Estimated by a model fitted to DFT

Task: estimate the estimated DFT-HSE06 result for the Si-Al pair (Si_N–Al_Ga) in wurtzite GaN (P63mc).
Answer: binding energy (positive if they attract) (Al_Ga(0) + Si_N(+3) → Al_Ga–Si_N(+3)) 0.29 eV

Q: What does ML-estimated DFT-HSE06 give for the K-Cu pair (K_i–Cu_i) in diamond-cubic Ge?
A: The binding energy (positive if they attract) (Cu_i(+1) + K_i(+1) + 2 e⁻ → Cu_i–K_i(0)) is 0.02 eV.